Estimates only: a machine-learned model predicted what each named method would give, and no value below is a calculation or measurement. Some random noise has been added.

Q: What is the estimated r2SCAN+rVV10 interfacial work of separation (both surfaces relaxed, impurity retained by the one that binds it more strongly) for the interface between Nb(110) and B-type pentoxide-type Nb2O5(111) containing Cl at 1/2 monolayer coverage (remark: this method failed a lab check: a work of adhesion's change between two substrates)? A: 0.47 J m⁻².
What does estimated r2SCAN+rVV10 give for the relaxed interfacial work of separation of Ag(001)/FeB-type HfSi(111) with a sheet density of 1.2e15 Al atoms per cm² between film and substrate (remark: this method has passed no lab check, and failed one on pairs that react)? about 2.2 J m⁻².
The estimated r2SCAN+rVV10 result for the work of separation after relaxation of the Pt(001)/delafossite-type PtCoO2(11-20) boundary decorated with Si at 11.6 atoms per nm² (remark: this method has passed no lab check, and failed one on pairs that react) is about 2.71 J m⁻².
Q: What is the estimated r2SCAN meta-GGA relaxed separation energy per unit area for the Ta(110)-on-In2O3(110) (bixbyite type) interface carrying 1.2e15 B atoms per square centimetre (remark: not checked against measurements)? A: about 1.8 J m⁻².
We report the estimated r2SCAN+rVV10 work of adhesion (energy per area to part the interface into relaxed surfaces, leaving the impurity where the energy is lower) for the Pd(001)/rutile-type RuO2(100) junction incorporating an amount of Mn equivalent to 0.64 ML (remark: this method has passed no lab check, and failed one on pairs that react) as 2.9 J m⁻².
Density functional theory with estimated r2SCAN meta-GGA puts the relaxed work of separation (cost per unit area of detaching the film, with the impurity on the more favourable face) for the Cu(001)/TiO2-terminated cubic perovskite-type BaTiO3(001) interface after the addition of 5.0 atoms of Si per square nanometre (remark: not checked against measurements) at 1.1 J m⁻².
Within the estimated r2SCAN+rVV10 approximation, the film-substrate work of separation (including relaxation, with the impurity remaining on the surface where it is more stable) for a film of Au(111) on rutile-type SnO2(110) with 9.3e14 Si atoms per square centimetre at the interface (remark: this method failed a lab check: a work of adhesion's change between two substrates) takes the value 2.6 J m⁻².
